Estimates, from a fitted model

For each compound: ML-estimated thermal conductivity [W/(m K)]; ML-estimated Debye temperature θ_D [K]; ML-estimated volume per atom [Å³]
Cs3Bi2Br6Cl3 | 0.22, 128, 37
La2.964Pb0.036Cr5O12 (lanthanum lead chromium oxide) | 3.4, 516, 12.0
Ce3SiAg8S12 | 0.47, 209, 22
Sr2BiFe3O8 (strontium bismuth iron oxide) | 2.7, 403, 12.9
La0.005Ba1.995Ta2Se7 (lanthanum barium tantalum selenide) | 0.46, 162, 27
Ge2PtS6 | 12, 264, 20
Nb6P4S18Se6Zn3 | 1.6, 255, 23
Ca1.008Mg0.984Fe0.0047Co0.0003Mn0.003C2O6 (No. 148) | 5.8, 584, 10.6